Surrogate-model predictions

{"formula": "Sr(001) deposited on rutile-structured GeO2(110)", "xc": "surrogate r²SCAN+rVV10", "remark": "this method failed a lab check: a work of adhesion's change between two substrates", "work of separation [J/m²]": 2}
{"formula": "tetragonal Y2BiO2(101) on top of anti-ThCr2Si2-type Gd2BiO2(103)", "xc": "surrogate r²SCAN+rVV10", "work of separation [J/m²]": 1.3}
{"formula": "cubic LuPd(110) on top of A15 W(110)", "xc": "surrogate r²SCAN+rVV10", "work of separation [J/m²]": 3.9}
{"formula": "AlB2-type ThNi2(10-11) on top of tetragonal HfH2(112)", "xc": "surrogate r²SCAN+rVV10", "work of separation [J/m²]": 2.4}
{"formula": "body-centered cubic Mo(110) on top of cubic CuI(100)", "xc": "surrogate r²SCAN+rVV10", "remark": "this method failed a lab check: work of separation", "work of separation [J/m²]": 1.9}
{"formula": "tetragonal Ti2N(110) on top of hexagonal AlN(11-20)", "xc": "surrogate r²SCAN+rVV10", "remark": "this method failed a lab check: work of separation", "work of separation [J/m²]": 2.6}
{"formula": "tetragonal Ta5Ge3(110) on top of orthorhombic Sr2SnS4(010)", "xc": "surrogate r²SCAN+rVV10", "remark": "this method failed a lab check: work of separation", "work of separation [J/m²]": 2}
{"formula": "P63/mmc V2AlC(0001) on R-3m RbTbSe2(0001)", "xc": "surrogate r²SCAN+rVV10", "remark": "this method failed a lab check: work of separation", "work of separation [J/m²]": 0.5}
{"formula": "tetragonal Nb4N5(001) on top of B1 LaBi(100)", "xc": "surrogate r²SCAN+rVV10", "work of separation [J/m²]": 1.6}
{"formula": "cubic NaCl(100) on top of sodalite-type Ca4Al6O13(100)", "xc": "surrogate r²SCAN+rVV10", "work of separation [J/m²]": 0.6}
{"formula": "rhombohedral Bi4Se3(0001) on top of hexagonal Tc(0001)", "xc": "surrogate r²SCAN+rVV10", "work of separation [J/m²]": 2.1}
{"formula": "P63/mmc Ru(10-10) on R-3m NaYS2(10-14)", "xc": "surrogate r²SCAN+rVV10", "remark": "this method failed a lab check: work of separation", "work of separation [J/m²]": 1.6}